Estimated by a model fitted to DFT

ML-HSE06 predicts that Ti hopping between interstitial positions in rock-salt magnesium monoxide (singly positive) has a migration barrier of 0.89 eV.

ML-estimated r²SCAN gives vacancy-assisted diffusion of substitutional Ba on Ge sites in rutile germanium(IV) oxide (net charge -6) a migration barrier of 2.61 eV.

ML-predicted r²SCAN gives vacancy-assisted diffusion of substitutional N on Ta sites in bcc elemental tantalum a migration barrier of 1.33 eV.

ML-predicted r²SCAN predicts that Si migration by the interstitial mechanism in ZnTe (F-43m) (zinc-blende, charge +2) has a migration barrier of 0.7 eV.

ML-predicted HSE06 gives Cr migration by the interstitial mechanism in SiC (F-43m) (3C, charge +3) a migration barrier of 3.21 eV.

surrogate r²SCAN gives Co hopping between interstitial positions in monoclinic zirconium(IV) oxide (net charge 0) a migration barrier of 2.04 eV.

ML-estimated r²SCAN predicts that Ni hopping between interstitial positions in diamond-cubic carbon (doubly positive) has a migration barrier of 1.02 eV.

ML-r²SCAN gives Ta hopping between interstitial positions in orthorhombic yttrium(III) fluoride (net charge 0) a migration barrier of 1.3 eV.

surrogate HSE06 predicts that S migration by the interstitial mechanism in SnO (P4/nmm) (tetragonal, charge -2) has a migration barrier of 0.45 eV.

ML-HSE06 gives Fe hopping between interstitial positions in rhombohedral lithium metatantalate (net charge 0) a migration barrier of 0.76 eV.

estimated HSE06 predicts that Hf hopping between interstitial positions in zinc-blende cadmium(II) telluride (singly positive) has a migration barrier of 1.32 eV.

estimated r²SCAN gives vacancy-assisted diffusion of substitutional Ba on Zn sites in zinc-blende ZnS (doubly negative) a migration barrier of 1.87 eV.

estimated r²SCAN predicts that Br hopping between interstitial positions in α-quartz silicon(IV) oxide (singly negative) has a migration barrier of 0.23 eV.

estimated HSE06 predicts that Ag migration by the interstitial mechanism in GaN (P63mc) (wurtzite, charge +1) has a migration barrier of 0.74 eV.

surrogate r²SCAN gives Si hopping between interstitial positions in fluorite-type calcium difluoride (doubly negative) a migration barrier of 0.99 eV.

ML-estimated r²SCAN gives vacancy-assisted diffusion of substitutional Ru on C sites in rock-salt titanium(IV) carbide a migration barrier of 4.61 eV.

estimated HSE06 predicts that Sb hopping between interstitial positions in β-trisilicon tetranitride (singly negative) has a migration barrier of 0.35 eV.

ML-estimated HSE06 predicts that Co hopping between interstitial positions in θ-aluminum(III) oxide (doubly positive) has a migration barrier of 0.53 eV.

ML-predicted r²SCAN predicts that Ru migration by the interstitial mechanism in Cu2O (Pn-3m) (cuprite, charge +4) has a migration barrier of 1.32 eV.

surrogate r²SCAN predicts that S hopping between interstitial positions in wurtzite zinc monoxide (doubly negative) has a migration barrier of 0.95 eV.

ML-HSE06 predicts that vacancy-assisted diffusion of substitutional Sr on Al sites in zinc-blende aluminium arsenide (net charge -4) has a migration barrier of 2.36 eV.

ML-r²SCAN gives vacancy-assisted diffusion of substitutional Zn on Ti sites in anatase titanium(IV) oxide (net charge -4) a migration barrier of 2.33 eV.

ML-predicted r²SCAN predicts that Bi hopping between interstitial positions in zinc-blende gallium monoarsenide (singly positive) has a migration barrier of 1.01 eV.

estimated r²SCAN gives Nb hopping between interstitial positions in zinc-blende gallium(III) antimonide (doubly positive) a migration barrier of 1.6 eV.